| Crystal | Functional | Remark | Young's modulus [GPa] |
|---|---|---|---|
| amorphous Te60Hf40 oxynitride with 41% N | ML-r2SCAN+rVV10 | a learned potential made the glass | 78 |
| a-Bi0.38Si0.2As0.42 | ML-r2SCAN+rVV10 | a learned potential made the glass | 32.8 |
| a-In0.22Ge0.41Te0.07S0.3 | ML-r2SCAN+rVV10 | a learned potential made the glass | 46.5 |
| amorphous Zr57Nb27Ta16 | ML-DFT (r2SCAN) | a learned potential made the glass; the modulus is about 15% above a fully relaxed glass's | 73 |